Machine-learning estimates (not simulated directly).

MgSr$_{3}$Al$_{4}$ intermetallic (space group P4/mmm) by ML-DFT-r2SCAN → predicted E$_{gap}$ 0.00 eV
Sb–Te–Se glass (6 at.% Sb, 82 at.% Te and 12 at.% Se) by ML-r²SCAN+rVV10 (remark: a learned potential made the glass) → Young's modulus 18.9 GPa
scandium (space group P6$_{3}$/mmc), isolated V solute atom by ML-DFT-r2SCAN → enthalpy of dissolution of the solute from its elemental form 0.68 eV
copper mercury iridium oxide (CuHg$_{3}$Ir$_{8}$O$_{20}$) (space group C2/c) by ML-DFT-r2SCAN → bulk modulus B$_{0}$ 165 GPa
Al$_{0.47}$Bi$_{0.39}$Nb$_{0.14}$O$_{x}$ glass by ML-DFT-r2SCAN (remark: a learned potential made the glass) → static relative permittivity ε$_{r}$ 17.8
gallium nitride/Dy$_{0.9}$Ti$_{0.1}$O$_{1.55}$ interface by ML-r²SCAN with hybrid band edges (remark: a learned potential made the glass; this method failed a lab check; 4f levels left out) → electron tunneling barrier 1.44 eV
La$_{4}$Sb$_{3}$F$_{3}$ (space group R$\bar{3}$m) by ML-r²SCAN+rVV10 → CBM effective mass 0.42 m_e
KNaAl$_{4}$AsPSe$_{4}$ (space group P$\bar{1}$) by ML-r²SCAN+rVV10 (remark: without LO-TO splitting) → highest optical phonon frequency at Γ 453 cm^-1